| Formula | Symmetry | Method | ΔHf [eV atom⁻¹] |
|---|---|---|---|
| triclinic Zn2Si3HgAs3P3 | #1 | ML-r2SCAN+rVV10 | -0.23 |